All values below are estimates from a machine-learned model of what the named method would give, not calculations or measurements. Some random noise has been added.

What does ML-HSE06 give for the pairwise binding energy of SnO containing an interstitial Co atom and an interstitial Zr atom as nearest neighbours (remark: all defects neutral)? 0.5 eV.
In the case of litharge-type SnO containing an interstitial Cl atom and substitutional Si on the Sn site as nearest neighbours (remark: all defects neutral), the pair binding energy from ML-HSE06 is 2.69 eV.
For reference, the ML-r2SCAN segregation energy (minimum dopant energy over interface sites minus its energy within the semiconductor) for a substitutional Bi atom at the buried interface of NbB (relaxed from COD 1511254)-covered Si(111) (remark: an idealized interface) is -1.2 eV.
Here the work of separation (relaxed, with the impurity staying on whichever surface gives the lower energy) for Cd(0001) bonded to Al-ended 211 MAX-type Ti2AlN(0001) with C at a dose of 3.7e14 cm^-2 in between (remark: this method has passed no lab check, and failed one on pairs that react) is given by ML-r2SCAN+rVV10 as 0.86 J/m².
System: an interstitial Pt atom at the buried interface of PtSn (relaxed from COD 1539840)-covered Si(111) (remark: an idealized interface); functional: ML-r2SCAN; interfacial dopant segregation energy: -1.1 eV.
Applied to the Ni interstitial located at the Si(111)/Ag3Sb boundary (remark: an idealized interface), ML-r2SCAN gives the bulk-to-interface transfer energy (dopant energy at the best interface site minus that in the semiconductor) as -0.9 eV.
Entry for Li at an interstitial site and Br occupying one C site side by side in 3C-SiC: ML-HSE06 binding energy (drop in energy from two distant neutral defects to one neutral pair) = 0.17 eV.
The entry for the Be_Ge substitutional defect at the interface of Ge(001) with an overlayer of amorphous AlLaO3 (remark: an idealized interface; a learned potential made the glass) records the ML-r2SCAN dopant segregation energy (positive if the dopant prefers the semiconductor interior to every interface site) as -2.7 eV.
For the Si-on-Zn substitution and one Hf atom in an interstitial position in adjacent positions in the zinc-blende ZnSe lattice (remark: all defects neutral), the binding energy expected from ML-HSE06 is 1.81 eV.
